Estimates, from a fitted model

# ML-estimated volume per atom [Å³ per atom]; ML-estimated Debye temperature [K]
Ca₂.₉₇Mg₀.₀₃Fe₂Ge₃O₁₂ is 11.7 600
CsB₃F₈ is 16.0 170
Gd₂NbO₇Tb is 13.5 430
Ca3Al2H6SI8O8 is 22 190
Ag₂MnAs₂H₆O₈ is 11.5 270
Br₃C₁₀ClH₆OTe₃ is 17.2 170
GaTeBr₇ is 35 120
FePH4INO4 [Pna21] is 12.9 290
Bi₄MnHf₇ is 22 200
Fe₃Te₂ is 18.3 220
MnCu2H4Mo2O8 is 10.3 400
BaGe₂S₁₁O₃₈ is 13.6 340
V5Si3B is 12.3 700
CdRbF₅ is 16.5 210
Pd₆Sn₂₃Ca₇ is 24 200
Sr₀.₆₀₄Eu₀.₃₈₇Mn₁.₀₁Te₀.₂₉₇O₂.₆₇₃ is 13.7 380